Estimated by a model fitted to DFT

{"compound": "α-Al2O3", "space_group": "R-3c, #167", "system": "complex formed by Ge substituting for Al and Lu substituting for Al (GeAl–LuAl)", "method": "estimated HSE06", "remark": "shallow levels aren't counted", "transition level above valence band (+1/-1) [eV]": 5.56}
{"compound": "α-quartz SiO2", "system": "complex formed by an interstitial H atom and an interstitial Li atom (H_{i}–Li_{i})", "method": "ML-HSE06", "remark": "shallow levels aren't counted", "transition level above valence band (+2/0) [eV]": 3.59}
{"compound": "HfO2", "space_group": "Pca21", "system": "C on Hf's site next to Ta on Hf's site", "method": "estimated HSE06", "remark": "shallow levels aren't counted", "transition level above valence band (+1/-1) [eV]": 4.16}
{"compound": "GaAs", "system": "complex formed by N substituting for As and Na substituting for Ga (NAs–NaGa)", "method": "ML-estimated HSE06", "remark": "shallow levels aren't counted", "transition level above valence band (-1/-2) [eV]": 0.33}
{"compound": "cubic Y2O3", "space_group": "Ia-3, #206", "system": "complex formed by Al substituting for Y and an interstitial Fe atom (Al_{Y}–Fe_{i})", "method": "surrogate HSE06", "remark": "shallow levels aren't counted", "transition level above valence band (0/-1) [eV]": 5.23}
{"compound": "4H-SiC", "space_group": "P63mc", "system": "Sn on C's site next to a vacancy of C", "method": "ML-HSE06", "remark": "shallow levels aren't counted", "transition level above valence band (-1/-2) [eV]": 2.84}
{"compound": "Si", "system": "complex formed by Sn on a lattice site and an interstitial Mn atom (Sn_{Si}–Mn_{i})", "method": "ML-predicted HSE06", "remark": "shallow levels aren't counted", "transition level above valence band (+2/+1) [eV]": 0.34}
{"compound": "AlN", "system": "complex formed by La substituting for Al and a N interstitial (La_{Al}–N_{i})", "method": "ML-estimated HSE06", "remark": "shallow levels aren't counted", "transition level above valence band (0/-1) [eV]": 2.68}
{"compound": "2H-WSe2", "space_group": "P63/mmc", "system": "Ag on W's site next to Mg on W's site", "method": "estimated HSE06", "remark": "shallow levels aren't counted", "transition level above valence band (+1/0) [eV]": 0.01}
{"compound": "bromellite (BeO)", "system": "complex formed by Cl substituting for O and an O-site vacancy (ClO–VO)", "method": "estimated HSE06", "remark": "shallow levels aren't counted", "transition level above valence band (+3/+1) [eV]": 3.43}
{"compound": "ZnSe", "system": "complex formed by Re substituting for Zn and an interstitial N atom (Re_{Zn}–N_{i})", "method": "surrogate HSE06", "remark": "shallow levels aren't counted", "transition level above valence band (+2/+1) [eV]": 0}
{"compound": "diamond (C)", "system": "complex formed by Al on a lattice site and an interstitial F atom (Al_{C}–F_{i})", "method": "estimated HSE06", "remark": "shallow levels aren't counted", "transition level above valence band (-1/-2) [eV]": 3.2}